Machine-learning estimates, not calculations

Compound, Symmetry, Case, Method, Result
alpha-Al2O3, -, Cd_{Al}-Te_{O} associate, ML-estimated hybrid DFT (HSE06), binding energy (positive = bound) for Cd_{Al}′ + Te_{O}× -> (Cd_{Al}-Te_{O})′ 0.3 eV
4H-SiC, -, Si_{C}-Mn_{i} associate, ML-estimated hybrid DFT (HSE06), binding energy (positive = bound) for Si_{C}× + Mn_{i}• -> (Si_{C}-Mn_{i})• 0.82 eV
wurtzite GaN, -, Fe_{i}-H_{i} associate, estimated hybrid DFT (HSE06), binding energy (positive = bound) for Fe_{i}• + H_{i}′ -> (Fe_{i}-H_{i})× 1.4 eV
monoclinic Ga2O3, -, complex of tantalum incorporated on the gallium sublattice and vanadium in an interstitial position, estimated hybrid DFT (HSE06), binding energy (positive = bound) for Ta_{Ga}• + vanadium_{i}• -> (Ta_{Ga}-vanadium_{i})•• -0.1 eV
m-HfO2, -, W_{Hf}-C_{i} associate, ML-estimated hybrid DFT (HSE06), binding energy (positive = bound) for W_{Hf}•• + C_{i}•••• -> (W_{Hf}-C_{i})•••••• -1.64 eV
monoclinic ZrO2, -, Ba_{Zr}-Sn_{Zr} associate, surrogate hybrid DFT (HSE06), binding energy (positive = bound) for neutral pair from neutral constituents 0.69 eV
wurtzite AlN, P63mc, Ba_{Al}-Vac_{Al} associate, estimated hybrid DFT (HSE06), binding energy (positive = bound) for EF at midgap 0.81 eV